Machine-learning estimates, not calculations

Cmce Ga(111) on P21/c As2Se3(010) / surrogate r2SCAN+rVV10 (remark: this method failed a lab check: work of separation) / work of separation: 0.7 J/m²
R-3m PtCoO2(11-20) on P-4m2 AlInP2(100) [zincblende (110)] / surrogate r2SCAN+rVV10 (remark: this method failed a lab check: work of separation) / work of separation: 1.8 J/m²
LaGaO3 (100)–Re (0001) interface / surrogate r2SCAN+rVV10 (remark: this method failed a lab check: a work of adhesion's change between two substrates) / work of separation: 1.8 J/m²
tetragonal ZnGa2S4 (100) with a tetragonal CuMnAs (001) overlayer / surrogate r2SCAN+rVV10 (remark: this method failed a lab check: work of separation) / work of separation: 1.4 J/m²
Fd-3m YIr2(110) on Pm-3m LaPd3(110) / surrogate r2SCAN+rVV10 / work of separation: 3.7 J/m²
tetragonal TiGa3 (101) with an orthorhombic ZrGe2 (010) overlayer / surrogate r2SCAN+rVV10 / work of separation: 2.7 J/m²
hexagonal WC (11-20) with a rhombohedral Ni3C (01-12) overlayer / surrogate r2SCAN+rVV10 / work of separation: 4.5 J/m²
tetragonal SrAu2O4 (112) with an orthorhombic CaBr2 (100) overlayer / surrogate r2SCAN+rVV10 / work of separation: 1.1 J/m²
R-3c Ga2O3(10-11) on P2/c MgWO4(010) / surrogate r2SCAN+rVV10 / work of separation: 0.8 J/m²
hexagonal Ru (0001) with a tetragonal Nb3Si (110) overlayer / surrogate r2SCAN+rVV10 / work of separation: 5.5 J/m²
tetragonal Zr2Ni (211) with a cubic Ir (110) overlayer / surrogate r2SCAN+rVV10 / work of separation: 5.9 J/m²
P4/nmm NaMgAs(001) on I-42m Ag2BaGeS4(001) / surrogate r2SCAN+rVV10 / work of separation: 0.5 J/m²